ML estimates for materials that may not exist (not calculations).

We ran ML-r2SCAN with HSE06 band edges on interstitial Rh in RbRhO2 (R-3m) (remark: further charges may be stable) and found that its (0/−) acceptor level above the valence band is 2.2 eV.
When O on F's site in Cs2NaSbF6 (Fm-3m) is calculated with ML-DFT-HSE06 (remark: further charges may be stable), the (0/−) acceptor level above the valence band is 2.0 eV.
When the Va_S defect in Sn4O3S (P-1, #2) is calculated with ML-DFT-HSE06 (remark: further charges may be stable), the (0/−) acceptor level above the valence band is 1.4 eV.
When the C_Zn defect in Zn3BeSe4 (I-42m, #121) is calculated with ML-r2SCAN+rVV10 with HSE06 band edges (remark: further charges may be stable), the (0/−) acceptor level above the valence band is 2.1 eV.
When Rh on O's site in Zn2TiO4 (P4322) is calculated with ML-DFT-HSE06 (remark: further charges may be stable), the (0/−) acceptor level above the valence band is 2.7 eV.
We ran ML-DFT-HSE06 on the N_Te defect in Ag2Al2Te3S (C2, #5) (remark: further charges may be stable) and found that its (0/−) acceptor level above the valence band is 0.1 eV.
When the Cu_Zn defect in Rb2ZnH4 (Pnma, #62) is calculated with ML-DD-RSH-CAM (remark: further charges may be stable), the (0/−) acceptor level above the valence band is 4.1 eV.
We ran ML-DFT-r2SCAN on the Va_O defect in gallium(III) oxide (Ga2O3) (Ia-3, #206) (remark: further charges may be stable) and found that its (0/−) acceptor level above the valence band is 4.4 eV.
We ran ML-r2SCAN with HSE06 band edges on the K_B defect in BiBO (BiB3O6) (P2_1/c, #14) (remark: further charges may be stable) and found that its (0/−) acceptor level above the valence band is 1.6 eV.
When the Va_O defect in WSeO4 (Cc, #9) is calculated with ML-r2SCAN with HSE06 band edges (remark: further charges may be stable), the (0/−) acceptor level above the valence band is 2.0 eV.
When N on O's site in Sr2GeO4 (Fddd) is calculated with ML-r2SCAN with HSE06 band edges (remark: further charges may be stable), the (0/−) acceptor level above the valence band is 2.9 eV.
When the Va_In defect in In6Se7 (P2_1/m, #11) is calculated with ML-DFT-HSE06 (remark: further charges may be stable), the (0/−) acceptor level above the valence band is 0.0 eV.